Learned estimates of DFT results for possibly hypothetical materials:

Task: estimate the ML-r2SCAN+rVV10 result for amorphous Ta2O5–La2O3 (91 mol% Ta2O5, 9 mol% La2O3) (remark: a learned potential made the glass).
Answer: elastic modulus 88 GPa

Task: estimate the ML-r2SCAN+rVV10 result for amorphous Ge82Nb14W4 oxide (remark: a learned potential made the glass).
Answer: elastic modulus 43.9 GPa